{"formula": "Hf2Ga/GaN(000-1) Schottky junction", "xc": "ML-r2SCAN with HSE06 band edges", "remark": "this method failed a lab check", "E_c − E_F at the interface [eV]": 0.84}
{"formula": "CoNi3Cu8", "sg": "Pm-3m", "xc": "ML-DFT (PBEsol)", "shear modulus of elasticity [GPa]": 68}
{"formula": "Ba3V2S8", "sg": "R-3m", "xc": "ML-DFT (r2SCAN)", "high-frequency dielectric constant ε_∞ (r2SCAN)": 6.22}
{"formula": "LiBaBiO3", "sg": "P21/c", "xc": "ML-PBE0", "ε(0)": 14.8}
{"formula": "K2Li(CO3)(HCO3)·2H2O", "sg": "Pnma", "case": "(011) surface plane, from the bulk band edges", "xc": "ML-hybrid DFT (HSE06)", "valence band maximum below the vacuum level [eV]": 6.16}
{"formula": "PbHfO3/KNbO3 on LSAT(001)", "xc": "an ML model of a dielectric-dependent hybrid + spin-orbit coupling", "remark": "this method failed a lab check", "barrier height for electrons going from PbHfO3 to KNbO3 [eV]": -1.03}
{"formula": "Pr2Ga", "sg": "Pnma", "case": "(201) surface plane", "xc": "ML-r2SCAN+rVV10", "specific surface energy [J/m²]": 1.10}
{"formula": "amorphous Ga44.1O35.2N20.7", "xc": "an ML model of a learned potential", "mass density (ρ) [g/cm^3]": 4.44}
{"formula": "KLi6Si9AgO18", "sg": "P312", "xc": "ML-hybrid DFT (HSE06)", "ε_∞": 2.88}
{"formula": "junction between SrTiO3 and KxNa1−xTaO3 (x = 0.5), (001) orientation, at the in-plane lattice constant of LSAT", "xc": "an ML model of a dielectric-dependent hybrid + spin-orbit coupling", "remark": "this method failed a lab check", "barrier height for electrons going from SrTiO3 to K0.5Na0.5TaO3 [eV]": 0.08}
{"formula": "NiSi2(110)/monolayer ZrSe3 junction", "xc": "ML-r2SCAN+rVV10", "energy per unit area to separate the interface into unrelaxed slabs [J/m²]": 0.72}
{"formula": "amorphous Si22.7Mg16.7Sc3.4O37.2N20", "xc": "an ML model of a learned potential", "mass density (ρ) [g/cm^3]": 2.87}
{"formula": "NbAg3", "sg": "Pm-3m", "case": "(221) surface plane", "xc": "ML-DFT (r2SCAN)", "specific surface energy [J/m²]": 1.36}
{"formula": "anti-bixbyite magnesium phosphide", "case": "Os incorporated on the P sublattice", "xc": "ML-hybrid DFT (HSE06)", "remark": "further charges may be stable", "(0/−) defect level above the top of the valence band [eV]": 1.36}
{"formula": "cubic GaAs(100)/tetragonal Sr2TiO4(001)", "xc": "ML-r2SCAN+rVV10 with HSE06 band edges", "barrier height for holes going from GaAs to Sr2TiO4 [eV]": 3.18}
{"formula": "orthorhombic ScGe(010) contact on monoclinic BaBiO3(10-1)", "xc": "ML-r2SCAN+rVV10 with HSE06 band edges", "remark": "this method failed a lab check", "E_c − E_F at the interface [eV]": -0.29}
{"formula": "TiNi/Si(110) Schottky junction", "xc": "ML-r2SCAN with HSE06 band edges", "remark": "this method failed a lab check", "E_c − E_F at the interface [eV]": 0.37}
{"formula": "NaTiBO4", "sg": "I-4", "xc": "ML-DFT (r2SCAN)", "ε_∞": 3.02}
{"formula": "NbNiTe4", "sg": "P-1", "case": "(01-1) surface plane", "xc": "ML-r2SCAN+rVV10", "work function [eV]": 4.83}
{"formula": "crystalline CuAg/a-HfSiO4 interface, with 2 O/nm² at the interface", "xc": "ML-DFT (r2SCAN)", "remark": "a learned potential made the glass", "work per unit area to separate the interface without relaxation [J/m²]": 1.17}
{"formula": "Au", "sg": "P4132", "case": "dilute Zr solute", "xc": "ML-DFT (r2SCAN)", "impurity solution energy relative to its pure element [eV]": -1.82}
{"formula": "cubic KCl(110)/tetragonal SrAu2O4(110)", "xc": "ML-r2SCAN+rVV10 with HSE06 band edges", "barrier height for holes going from KCl to SrAu2O4 [eV]": -1.55}
{"formula": "Ca6Ge8SbO24", "sg": "C2", "xc": "ML-DFT (r2SCAN)", "isotope-pure κ_ph at T = 300 K, averaged over directions (BTE, r2SCAN) [W/m·K]": 1.63}
{"formula": "TlPt/a-HfO2 interface", "xc": "ML-DFT (r2SCAN)", "remark": "a learned potential made the glass; this method failed a lab check", "EWF [eV]": 4.22}
{"formula": "Ta4BiAsSe9O", "sg": "Pnma", "xc": "ML-HSE06 with spin-orbit coupling", "predicted VBM–CBM gap [eV]": 0.73}
{"formula": "BaZn2AlSn", "sg": "P4/nmm", "xc": "ML-DFT (r2SCAN)", "shear modulus of elasticity [GPa]": 32.8}
{"formula": "junction between LaxBi1−xScO3 (x = 0.5) and PbSnO3, (001) orientation, at the in-plane lattice constant of KNbO3", "xc": "an ML model of a dielectric-dependent hybrid + spin-orbit coupling", "remark": "this method failed a lab check", "barrier height for electrons going from La0.5Bi0.5ScO3 to PbSnO3 [eV]": -0.99}
{"formula": "Y2Mo3O12", "sg": "Pba2", "case": "interstitial H", "xc": "ML-hybrid DFT (HSE06)", "remark": "further charges may be stable", "(0/−) defect level above the top of the valence band [eV]": 4.78}
{"formula": "two-layer Al2Se3", "xc": "ML-r2SCAN+rVV10", "remark": "this method failed a lab check", "work of separation W_sep [J/m²]": 0.248}
{"formula": "Sr2Al3Ge", "sg": "P-6m2", "xc": "ML-DFT (r2SCAN)", "shear modulus of elasticity [GPa]": 36.1}
{"formula": "RbSc3Ti4N8", "sg": "R3", "xc": "ML-DFT (r2SCAN)", "compression modulus [GPa]": 197}
{"formula": "Tl5BrF4", "sg": "C2/m", "xc": "ML-r2SCAN+rVV10", "electron effective mass m* [m_0]": 0.43}